Estimates, from a fitted model

# ML-estimated elastic constant C33 [GPa]; ML-estimated total thermal conductivity [W/(m K)]; ML-estimated highest Γ-point phonon frequency [cm^-1]
Dy0.6La0.4 = 63 9.0 129
ScCoAl = 156 16.0 369
Cd0.96Te0.04 = 68 43.7 132
VB1.379Si0.591 = 444 32.4 808
Sn0.5Ge0.5Se = 37.0 0.97 216
LuZn2Ge2C = 174 11.8 499
Mo5SiP2 = 391 15.5 493
MoS0.31Se1.69 = 52 22.0 415
SrH2O2 = 35.5 8.1 3942
FeTeO3 = 128 1.97 741
Hf5Si3 = 260 18.0 389
strontium bromide iodide = 38.2 0.74 148
Zr0.3Sc0.7 = 107 10.6 213
SrV4S11 = 49.4 1.75 490
S4SbYb = 64 1.64 390
KCuBr3 = 33.4 0.72 226
Mg2SeTe = 63 5.2 295
CsPrSe2 = 65 1.55 167
Li2HoB2C = 175 17.8 1084
AlP0.99O0.01 = 132 49.9 449
IrSi2 = 289 44.0 348
P63cm YSeTe3 = 93 10.8 203
La9TmTlIn3S20 = 112 0.84 357
Ca3KOsO6 = 204 2.71 706
B2Mo5Ge = 397 22.0 554
NaSmTe2 = 47.4 1.60 153
Gd15ScAg4S26 = 119 1.18 353
YbMg2Ni2Ge = 143 20.3 323
tetragonal HoIr2B2O (I4/mmm) = 372 9.8 967
SrCdSi2O6 = 209 3.18 1040